Surrogate-model predictions for known or invented materials:

Formula  Symmetry  Functional  Result
AuBa3CoGa2Rh3  Cm, no. 8  ML-r2SCAN  atomisation energy per atom 4.08 eV/atom
Be2CuSi  Amm2  ML-r2SCAN  electrical resistivity times electron MFP 10.9 ×10⁻¹⁶ Ω m²
As2CaCoMn  Cm, no. 8  ML-r2SCAN  imaginary dielectric function ε2 (interband only) at 1.5 eV 13.4
TaAs(103) [I41md]/SrZnF4(101) [I41/a]  -  ML-r2SCAN+rVV10  interface dipole potential 0.68 eV